Estimates, from a fitted model

Columns: ML-estimated electrical resistivity [μΩ cm]; ML-estimated shear modulus [GPa]; ML-estimated bulk modulus [GPa]
La$_{2}$Co$_{2}$In (P4/mbm, #127): 147, 24, 59
CeFe0.79Pb3.21Pt: 114, 30, 82
Ti$_{3}$PtSb$_{11}$: 103, 47, 89
Ta$_{0.75}$Nb$_{0.25}$Ge (P2$_{1}$3, #198): 82, 90, 179
In$_{8}$Pt$_{2}$S: 78, 28, 77
Ba$_{21}$Cd$_{4}$Bi$_{18}$: 195, 16, 30.8
PrCrSn3 (P63/mmc): 160, 34, 65
Fe$_{3}$O: 105, 45, 146
DyIrGe (Pnma): 114, 69, 146
NdIr$_{2}$Sn$_{2}$C: 106, 55, 156
Ti3AgN2: 88, 90, 191
Pr$_{2}$Nd$_{2}$Ni$_{3}$O$_{10}$: 408, 66, 153
Cs(OsS$_{3}$)$_{2}$: 263, 22, 38.4
Sr3PbN: 473, 28, 45.5
DyPdMg: 56, 21, 72
Zn$_{11}$Ho$_{2}$: 22.9, 55, 83
Dy$_{2}$Ni$_{2}$Pd: 40.5, 36, 103
Ni3Sn2O2: 36.6, 42, 105
RbV2CoBi2As: 178, 23, 40.7
KPd$_{3}$: 23.5, 33, 93
YCuGe: 76, 53, 91
La1.9Pr0.1Co2AlC: 157, 34, 87
LaCrPO: 1448, 37, 88
FeMn$_{2}$B$_{2}$: 96, 130, 210